Q: What does ML-r2SCAN+rVV10 give for orthorhombic NaHg2Cl5 (Cmme)?
A: The ΔHf is -1.13 eV atom⁻¹.